# Surrogate-model predictions for known or invented materials

ML-r²SCAN+D3 gives As₁₅S₄₄Te₄₁ glass (remark: a learned potential made the glass) a predicted gap without tail states of 1.23 eV.

ML-r²SCAN, quasi-harmonic to first order gives Zr2Fe3Co (space group P4332) a mean linear thermal expansion at 300 K by r2SCAN of 8.6 10⁻⁶/K.

ML-r²SCAN gives Va_Zn (q = 0) in Zn₅Rh₂Ba (space group Immm, No. 71) (under zinc-rich conditions) a formation energy of 1.22 eV.

ML-r²SCAN+rVV10 with HSE06 band edges predicts that the Td-MoTe₂/single-layer GaTe contact (remark: this method failed a lab check) has an electron barrier of 1.21 eV.

ML-r²SCAN predicts that Rb3KTc2N6 (space group Cmmm) has an electronic permittivity by r2SCAN of 4.49.

ML-r²SCAN+rVV10 with HSE06 band edges predicts that the cubic LaAlO₃(110)/Zn₂SnO₄(100) [spinel (110)] heterointerface has a valence offset (film less substrate) of -0.31 eV.

ML-r²SCAN gives BeNa₃H₅ (space group I4/mcm, No. 140) an electron effective mass of 0.78 electron masses.

ML-r²SCAN+rVV10 with HSE06 band edges predicts that Sb_Ge in GeSe₂ (space group I-42d, No. 122) (remark: further charges may be stable) has a transition level above valence band (0/-1) of 1.23 eV.